Estimates, from a fitted model

Columns: ML-estimated resistivity [μΩ cm]; ML-estimated thermal conductivity [W/(m K)]; ML-estimated melting point [K]; ML-estimated highest optical phonon frequency [cm^-1]
Fm-3m La0.98Ce0.02Bi: 76, 2.3, 1946, 121
La₂Ga₉CoSi₂: 43, 19, 1113, 322
DyMn2Si2: 58, 19, 1905, 418
CaFe₄B₁₂: 90, 17, 2045, 979
YCo₆Pb₆: 100, 9, 1132, 241
CaGePd₂: 36, 22, 1363, 224
S₀.₂₅V₀.₇₅C₀.₈₇: 80, 20, 2414, 824
YbAl2Ni9: 48, 19, 1531, 351
HoO: 44, 25, 2876, 337
As₀.₀₇Sb₀.₉₃: 71, 10, 777, 163
Pm-3m LiNi3: 12, 66, 1295, 374
I4₁/amd SrLi₂Co₂N₂: 130, 4.0, 1273, 761
Ti₃Sn: 110, 9, 1765, 283
ScNi₃As₃: 70, 13, 1407, 299
P63/mmc Ca3LiN: 34, 25, 1035, 374
Zr₂CS₀.₀₅Se₀.₉₅: 55, 22, 2748, 531